Output of a DFT surrogate for possibly hypothetical materials (not calculations)

RaPt<sub>2</sub>S<sub>3</sub> (space group I4<sub>1</sub>/amd); ML-DFT (r2SCAN); hole mass: 1.26 m0
Ba<sub>2</sub>ScInS<sub>5</sub> (space group Cmc2<sub>1</sub>); ML-r²SCAN+rVV10; hole mass: 1.51 m0